Surrogate-model predictions

Task: estimate the estimated r2SCAN+rVV10 result for Mo₃Si(111) on ZrSe₂(0001) (remark: this method failed a lab check: work of separation).
Answer: work of interfacial separation 1.75 J/m2

Task: estimate the estimated r2SCAN+rVV10 result for YbPd(111) on hexagonal MoS₂(0001) (remark: this method failed a lab check: work of separation).
Answer: work of interfacial separation 1.25 J/m2

Task: estimate the estimated r2SCAN+rVV10 result for NiMnSb(111) on Nb₅Te₄(100).
Answer: work of interfacial separation 1.17 J/m2

Q: What does estimated r2SCAN+rVV10 give for I4/mmm In(110) on R-3m RbSmO2(10-14) (remark: this method failed a lab check: work of separation)?
A: The work of interfacial separation is 0.57 J/m2.